Calculated results with some random noise added

According to approximate HSE06, the nearest-neighbour pair of interstitial F and a single O interstitial in 4H-SiC has a binding energy (Fermi level at the valence band's top) of 1.14 eV.

At the approximate HSE06 level, Zr on Hf's site next to a vacancy of Hf in ferroelectric orthorhombic HfO2 (remark: Zr_Hf–v_Hf(-4) may not be converged; Zr_Hf–v_Hf can rearrange into a lower defect; v_Hf(-4) may not be converged; v_Hf can rearrange into a lower defect) shows a binding energy at E_F = mid-gap of -0.07 eV.

At the approximate HSE06 level, a single Al atom replacing In as a nearest neighbour of C on the O sublattice in c-In2O3 shows a neutral binding energy of 0.38 eV.

According to approximate HSE06, substitutional La on the Hf site adjacent to the Al_Hf substitutional defect in HfZrO4 (Pc) (an ordered alloy) (remark: the host may rearrange around Al_Hf–La_Hf(+1); the host may rearrange around La_Hf(+1)) has a binding energy of the complex formed via Al_Hf(0) + La_Hf(+1) → Al_Hf–La_Hf(+1) of 1.36 eV.

According to approximate HSE06, the Ca_Ga-Ga_i pair in wurtzite GaN (P63mc) has a fixed-charge binding energy for Ca_Ga(-1) + Ga_i(+3) → Ca_Ga–Ga_i(+2) of 3.38 eV.

According to approximate HSE06, C on O's site next to F on O's site in α-Al2O3 has an association energy for C_O(-2) + F_O(-1) → C_O–F_O(-3) of 1.18 eV.

According to approximate HSE06, the nearest-neighbour pair of the Ge-on-Si substitution and a single O atom replacing N in β-Si3N4 (P63/m) (remark: the host may rearrange around Ge_Si–O_N(-3); some electrons of Ge_Si–O_N(-3) may be the host's own; the host may rearrange around O_N(-1)) has a complex binding energy for total charge -3 of 0.61 eV.